Estimates from a network trained on simulations for materials that may not exist (not calculations):

When the (100) surface plane of C₆H₈BKN₄ (#36) is calculated with ML-r2SCAN+rVV10, the ionization potential is 5.60 eV.
We ran ML-r2SCAN+rVV10 on the (210) surface of BaSb2 (P21/c) and found that its ionization potential is 3.51 eV.
When the (110) surface plane of Si₃O₃N₂ (#36) is calculated with ML-r²SCAN, the ionization potential is 6.89 eV.
When the (130) surface plane of Sm₂MoO₆ (#64) is calculated with ML-r²SCAN (remark: 4f levels left out), the ionization potential is 6.38 eV.
When the (001) surface plane of C₁₇H₁₅N₇O (#4) is calculated with ML-r²SCAN, the ionization potential is 5.59 eV.
When the (010) surface plane of BaNdInO₄ (#14) is calculated with ML-r²SCAN (remark: 4f levels left out), the ionization potential is 5.22 eV.
We ran ML-r²SCAN on the (100) surface plane of AgMg₂AuO₄ (#12) and found that its ionization potential is 5.09 eV.
We ran ML-r²SCAN on the (101̄1) surface plane of GeTa₃O₆ (#148) and found that its ionization potential is 4.69 eV.
When the (113) surface plane of Zn₃(PO₄)₂ (#43) is calculated with ML-r²SCAN, the ionization potential is 7.45 eV.
When the (210) surface of MgSiP2 (Pna21) is calculated with ML-r2SCAN+rVV10, the ionization potential is 5.56 eV.
When the (010) surface plane of C₅H₅CuN₄ (#29) is calculated with ML-r²SCAN, the ionization potential is 4.43 eV.
When the (110) surface plane of InP (#216) is calculated with ML-r²SCAN, the ionization potential is 5.38 eV.
We ran ML-r2SCAN+rVV10 on the (201) surface of Cs2ZrTe3 (Cmcm) and found that its ionization potential is 4.18 eV.
When the (111) surface plane of SrS (#221) is calculated with ML-r²SCAN, the ionization potential is 4.11 eV.
When the (110) surface plane of Ba₂Mg₇ZnSe₁₀ (#79) is calculated with ML-r2SCAN+rVV10, the ionization potential is 5.30 eV.
When the (112̄0) surface plane of AlTiCN (#156) is calculated with ML-r²SCAN, the ionization potential is 4.54 eV.